Approximate values from a learned model

When Fr3PaSe4 [Cmmm] is calculated with ML-r2SCAN+rVV10, the vibrational free energy (1000 K) is -582 meV/atom.